{"formula": "Ir2LaP", "sg": "#180", "xc": "ML-r2SCAN", "estimated energy gap [eV]": 0.00}
{"formula": "NaBi2TaO6", "sg": "Pa-3", "xc": "ML-r2SCAN", "remark": "without LO-TO splitting", "maximum zone-center phonon frequency (no LO-TO splitting) [cm-1]": 806}
{"formula": "Os3Ir gate electrode on amorphous HfO2", "xc": "ML-r2SCAN", "remark": "a learned potential made the glass; this method failed a lab check", "effective workfunction Φ_eff [eV]": 4.46}
{"formula": "PbSiTe2", "sg": "P4/mmm", "case": "interstitial H", "xc": "an ML model of the study of a defect (r²SCAN+rVV10, against HSE06's band edges)", "remark": "further charges may be stable", "E_form (mid-gap Fermi level, growth conditions favoring the defect) [eV]": 1.21}
{"formula": "SnMgN2", "sg": "#162", "xc": "ML-HSE06", "estimated energy gap [eV]": 2.97}
{"formula": "GaAs/InxAl1−xAs (x = 0.1875) heterojunction grown on GaSb(110)", "xc": "ML-HSE06 with spin–orbit coupling", "remark": "this method failed a lab check", "conduction band offset ΔEc (positive if lower in the first layer) [eV]": 0.81}
{"formula": "InZn2GeAs4", "sg": "#82", "xc": "ML-r2SCAN", "bulk elastic modulus [GPa]": 63}
{"formula": "a-P0.47Si0.27Sn0.26O2.235", "xc": "ML-r²SCAN+rVV10", "remark": "a learned potential made the glass", "Young's modulus [GPa]": 63}
{"formula": "AlCa10Ge2P5", "sg": "#194", "xc": "ML-r2SCAN", "bulk elastic modulus [GPa]": 45.4}
{"formula": "Co in hcp Co at 550 K", "xc": "ML-r2SCAN", "segregation free energy at grain boundaries (ΔF_seg) [eV]": -0.10}
{"formula": "amorphous As6Ga13Ge23Ni58 alloy", "xc": "ML-r2SCAN", "remark": "a learned potential made the glass", "static relative permittivity": 16.3}
{"formula": "W2InCuO8", "sg": "#15", "xc": "ML-r2SCAN", "low-frequency dielectric constant": 18.6}
{"formula": "GaInTl2I4", "sg": "#10", "xc": "ML-r²SCAN and r²SCAN+rVV10", "low-frequency dielectric constant": 28.4}
{"formula": "RhGa3O6", "sg": "#148", "case": "point defect O_i, at the allowed chemical potentials that minimize its formation energy", "xc": "ML-r²SCAN with HSE06 band edges", "remark": "further charges may be stable", "formation energy (EF = Eg/2) [eV]": 3.75}
{"formula": "Cu", "sg": "#191", "case": "Zr in dilute solid solution", "xc": "ML-r2SCAN", "dissolution energy from the elemental solute [eV]": 0.56}
{"formula": "Ga3RuAs2Te2", "sg": "#12", "case": "point defect C_As", "xc": "ML-HSE06", "remark": "further charges may be stable", "(−1/0) level relative to the valence band maximum [eV]": 0.06}
{"formula": "Ta3CuCaTl3O14", "sg": "#166", "xc": "ML-r2SCAN", "electronic part of the relative permittivity at the r²SCAN level": 6.38}
{"formula": "Yb/β-Ga2O3(001)", "xc": "ML-r2SCAN", "γ_int [J m-2]": -6.10}
{"formula": "amorphous Al54Hf46 oxynitride with 26% N", "xc": "ML-r²SCAN+rVV10", "remark": "a learned potential made the glass", "Young's modulus [GPa]": 165}
{"formula": "KNa2YSi6O15", "sg": "Imma", "case": "Zr on Y's site", "xc": "ML-HSE06", "remark": "further charges may be stable", "(0/+1) level relative to the valence band maximum [eV]": 5.64}
{"formula": "Ta5Rb3O14", "sg": "#189", "xc": "ML-r2SCAN", "effective mass of a hole (m*h) [m_0]": 4.6}
{"formula": "WZnN2", "sg": "#194", "case": "point defect Li_i", "xc": "an ML model of the study of a defect (r²SCAN, against HSE06's band edges)", "remark": "further charges may be stable", "E_form (mid-gap Fermi level, growth conditions favoring the defect) [eV]": 3.49}
{"formula": "YBO2Se (110) surface", "sg": "#36", "case": "from the bulk band edges", "xc": "ML-HSE06", "ionization energy [eV]": 5.86}
{"formula": "Sn6Ga3Mn2Ta9", "sg": "#25", "xc": "ML-r2SCAN", "bulk elastic modulus [GPa]": 149}
{"formula": "a-Te0.47Zr0.38Al0.15O1.925", "xc": "ML-r²SCAN with HSE06's shift", "remark": "a learned potential made the glass; this method failed a lab check", "estimated band gap energy by the Tauc method [eV]": 3.93}
{"formula": "Al2Ga2Zn2AgLi3S10", "sg": "#1", "xc": "ML-r²SCAN+rVV10", "E_f [eV/atom]": -1.13}
{"formula": "ordered LaIn2.5Al1.5 (001) surface", "sg": "#123", "xc": "ML-r2SCAN", "electron work function [eV]": 4.01}
{"formula": "Zr15Sc4In6S2O3", "sg": "Cmmm", "xc": "ML-r2SCAN", "intraband plasma frequency [eV]": 2.07}
{"formula": "a-MgPOxNy (Mg:P = 55:45, O:N = 57:43)", "xc": "ML-r2SCAN", "remark": "a learned potential made the glass", "static relative permittivity": 8.9}
{"formula": "Au2TeS4", "sg": "#14", "xc": "ML-r²SCANh", "low-frequency dielectric constant": 11.4}
{"formula": "a-W0.65Y0.35O2.475", "xc": "ML-r²SCAN+rVV10", "remark": "a learned potential made the glass", "mass density [g/cm³]": 5.77}
{"formula": "a-As8Ga17Ge29Se46", "xc": "ML-r²SCAN+D3", "remark": "a learned potential made the glass", "formation energy [eV/atom]": -0.24}